crystal	symmetry	system	functional	remark	result
ZnBe2Se3	No. 43	Zn_{i}	ML-hybrid DFT (HSE06)	further charges may be stable	E(0/+) - E_VBM 2.23 eV
orthorhombic AuSn4 (010) on top of cubic Pd (111)	-	-	ML-r2SCAN+rVV10	this method failed a lab check	ideal work of separation (W_sep) 2.83 J/m2
Sr3Cu15Pb2O20	No. 64	-	ML-r2SCAN+U	-	formation energy -1.21 eV per atom
junction between InAs and InP0.625As0.375, strained to GaAs (001)	-	-	ML-HSE06 + spin-orbit coupling	this method failed a lab check	Ec(InAs0.375P0.625) - Ec(InAs) 0.31 eV
P-6m2 LiPd(0001) on Pnma YScO3(100)	-	-	ML-r2SCAN+rVV10 with HSE06 band edges	this method failed a lab check	n-type Schottky barrier height 2.39 eV
PbInI3	No. 148	-	ML-hybrid DFT (HSE06)	-	predicted band-gap energy 2.33 eV
amorphous As28Ga13In5Sb54	-	-	ML-r2SCAN+rVV10	a learned potential made the glass	E_form 0.00 eV per atom
Rb2SnBr6	Fm-3m	(100) surface, from the bulk band edges	ML-hybrid DFT (HSE06)	-	E_vac − E_VBM 6.64 eV